Estimated by a model fitted to DFT

Q: What does ML-HSE06 give for the Lu_B-Mn_i pair in c-BN?
A: The binding energy (Fermi level at mid-gap) is 0.77 eV.

Task: estimate the estimated HSE06 result for the Fe-on-B substitution adjacent to one K atom in an interstitial position in zinc-blende BAs.
Answer: binding energy with pair and constituents neutral 2.7 eV

Q: What does ML-predicted r2SCAN give for mobile interstitial Ta, q = +2 in θ-Al2O3?
A: The kinetic barrier to long-range diffusion is 1.31 eV.

Task: estimate the ML-estimated HSE06 result for the first-neighbour pair formed by a single Mo atom replacing In and one Cu atom in place of a host Ga atom in In0.5Ga0.5As, with In and Ga in alternate (001) planes (the real alloy is mostly random).
Answer: binding energy with the Fermi level at the valence band's top 0.29 eV

Q: What does ML-estimated HSE06 give for one Ga atom in place of a host C atom with P substituting for C as its nearest neighbour in 4H-SiC (remark: shallow levels aren't counted)?
A: The ε(+1/0) above the valence band maximum is 0.94 eV.

Q: What does ML-estimated HSE06 give for P substituting for Sn as a nearest neighbour of Fe at a site normally held by Sn in cassiterite (SnO2)?
A: The fixed-charge binding energy (q = +2) is 0.01 eV.

Q: What does ML-predicted r2SCAN give for interstitial Co carrying total charge 0 in Sc2O3 (bixbyite)?
A: The long-range migration barrier is 0.82 eV.

Task: estimate the ML-predicted HSE06 result for the nearest-neighbour configuration of one O atom in an interstitial position and a single Ta atom replacing Si in β-Si3N4 (space group P63/m).
Answer: fixed-charge binding energy (q = -2) 1.08 eV

Task: estimate the surrogate HSE06 result for Fe in place of one Hf atom next to a V_Hf vacancy in Hf0.5Zr0.5O2 in hafnia's polar orthorhombic form, with Hf and Zr in alternate (001) planes (remark: shallow levels aren't counted).
Answer: thermodynamic +1/0 level above the valence band 0.74 eV

Q: What does ML-HSE06 give for the nearest-neighbour configuration of Cr at an interstitial site and the Zr-on-Cu substitution in cuprite Cu2O?
A: The Fermi-level-dependent binding energy at the conduction band's bottom is 0.79 eV.

Q: What does ML-estimated HSE06 give for a nearest-neighbor pair of a N interstitial and As in place of one In atom in zinc-blende InP (space group F-43m)?
A: The binding energy associated with As_In(0) + N_i(-1) → As_In–N_i(-1) is 0.8 eV.

Q: What does surrogate HSE06 give for a V_C vacancy paired with a Li_i interstitial in diamond?
A: The neutral-state association energy is 7.14 eV.

Task: estimate the ML-HSE06 result for a Mo atom occupying a Hf site paired with a Be atom at an interstitial site in HfO2 (space group Pca21).
Answer: pair binding energy (Mo_Hf(-4) + Be_i(-2) → Mo_Hf–Be_i(-6)) 0.31 eV

Task: estimate the estimated r2SCAN result for As on the P site paired with a P vacancy [-1] in zinc-blende GaP.
Answer: migration barrier 2.72 eV

Task: estimate the ML-HSE06 result for the V_O-Zn_i complex in wurtzite ZnO (remark: shallow levels aren't counted).
Answer: transition level above valence band (+4/+2) 0.42 eV

Task: estimate the ML-estimated HSE06 result for the +2 state of interstitial Sr atoms in AlN (space group P63mc) (wurtzite).
Answer: migration barrier 1.37 eV

Task: estimate the surrogate HSE06 result for Li on Ga's site next to Lu on Ga's site in wurtzite GaN (space group P63mc).
Answer: E_B (neutral) 0.29 eV

Q: What does ML-estimated r2SCAN give for Y migration by the interstitial mechanism in CdTe (space group F-43m) (zinc-blende, charge +3)?
A: The long-range migration barrier is 1.07 eV.

Q: What does estimated HSE06 give for a complex of the Li_i defect and Hf occupying one Ge site at nearest-neighbour separation in alpha-quartz GeO2 (space group P3121)?
A: The pair binding energy for a Fermi level at the host's own trapped hole's level is 0 eV.

Q: What does ML-predicted r2SCAN give for the interstitial H atom [-1] in SrTiO3 (tetragonal)?
A: The migration enthalpy is 0.89 eV.

Q: What does ML-HSE06 give for C on Si's site next to interstitial Li in quartz (SiO2) (space group P3221)?
A: The complex binding energy, C_Si(+1) + Li_i(+1) → C_Si–Li_i(+2) is -0.51 eV.

Q: What does surrogate HSE06 give for the Al_In-Si_O pair in bixbyite In2O3?
A: The binding energy when E_F lies at mid-gap is 1.5 eV.

Q: What does ML-estimated HSE06 give for a complex of Ti at an interstitial site and Sn at a site normally held by Ti at nearest-neighbour separation in rutile TiO2 (space group P42/mnm) (remark: shallow levels aren't counted)?
A: The ε(+3/+2) above the valence band maximum is 2.89 eV.

Task: estimate the surrogate HSE06 result for Te occupying one S site and Mg at a site normally held by W on neighbouring sites in 2H-WS2 (space group P63/mmc) (remark: shallow levels aren't counted).
Answer: ε(0/-1) above the valence band maximum 0.55 eV

Q: What does ML-predicted HSE06 give for C in place of one F atom next to an extra, interstitial F atom in fluorite CaF2?
A: The pair binding energy (C_F(+1) + F_i(-1) → C_F–F_i(0)) is 2.51 eV.

Task: estimate the ML-HSE06 result for a nearest-neighbor pair of a Sc atom occupying a Ga site and substitutional Ba on the Ga sublattice in zinc-blende GaAs.
Answer: binding energy with the Fermi level at the conduction band's bottom 0.05 eV

Q: What does estimated r2SCAN give for interstitially diffusing N with charge -1 in LaAlO3 (space group R-3c) (rhombohedral)?
A: The migration barrier is 1.38 eV.

Task: estimate the ML-predicted HSE06 result for Ag interstitial with charge +1 in ZrO2 (tetragonal).
Answer: diffusion barrier 1.7 eV

Task: estimate the surrogate HSE06 result for Mg replacing a Ga atom next to interstitial O in InGaZnO4 (space group P2/m) (an ordered alloy).
Answer: binding energy (positive if they attract) (Mg_Ga(-1) + O_i(0) → Mg_Ga–O_i(-1)) 0.25 eV

Q: What does ML-predicted HSE06 give for the nearest-neighbour configuration of the Hf-on-Y substitution and interstitial Na in bixbyite Y2O3?
A: The binding energy of the complex formed via Hf_Y(0) + Na_i(0) → Hf_Y–Na_i(0) is 0.51 eV.

Q: What does ML-estimated HSE06 give for the 1NN complex of the N_Si substitutional defect with Y substituting for Si in Si2N2O (space group Cmc21)?
A: The binding energy (positive if they attract) (Fermi level at mid-gap) is 0.97 eV.

Q: What does ML-HSE06 give for Ta occupying one Sn site next to substitutional Cd on the Sn site in litharge-type SnO?
A: The binding energy, neutral complex from neutral partners is 0.37 eV.